Estimates, from a fitted model

For each compound: ML-estimated band gap [eV]; ML-estimated Debye temperature [kelvins]; ML-estimated volume per atom [Å³/atom]
ZnCu2Si0.4Sn0.6S4, 1.89 324 19.23
Sr4ZnGa2Bi2S11, 2.26 253 24.1
BaPNO2, 5.49 360 15.11
Li0.48Na0.02GePb1.75S4, 2.04 202 24.0
InAs0.09Sb0.91, 0.15 209 33.6
Sb0.5Bi0.5TeI, 0.61 131 36.2
KBiSO, 1.70 200 23.4
Cu0.01Ag0.99GaTe2, 1.26 182 29.6
Ba2TeS0.8O0.2, 2.93 176 35.9
Na2Al2Sb2S3Cl8, 2.96 188 27.0
Ba3P2Se9 (space group P21/c, monoclinic), 2.33 179 29.7
Sn4SiTe3 (space group I4/mcm, tetragonal), 0.46 169 30.3
Si2NBr5, 5.42 134 31.0
Fe2Sb(AsO4)3, 2.05 420 12.26
Sc0.06In0.94BrO, 3.42 210 21.3
Ge0.6Sn0.4F2, 4.46 192 16.87
potassium vanadium sulfide K2V15S19, 0.09 358 17.18
Li2MgSi3S8, 3.95 352 20.4
gadolinium scandium oxide Gd3Sc5O12, 5.78 538 12.62
Ag2ZrSiSe5, 1.66 187 23.7
lanthanum manganese copper oxide La2MnCuO6, 0.99 390 11.77
Na0.97Li0.03Sn4P3O12, 3.54 296 15.89
H2N2S, 3.78 252 11.83
TbK3P2S8, 3.12 219 26.3
GaP0.5Sb0.5, 1.46 338 24.0
Ga1.59Sb0.41Se0.15, 0.80 225 22.6
Al0.135Ga0.365In0.5As (space group F-43m), 1.01 281 25.1
Zn0.9969Hg0.0101Te0.945Sb0.049 (space group F-43m, cubic), 2.01 222 28.3
sodium chromium pyrophosphate (NaCrP2O7), 3.18 553 11.69
CaTeO0.7Cu2.3, 1.66 229 17.43
Rb3Bi1.69Sb0.31Br9, 2.44 130 37.2
Zn0.7Cd0.3SiAs2 (space group I-42d, tetragonal), 1.79 319 22.1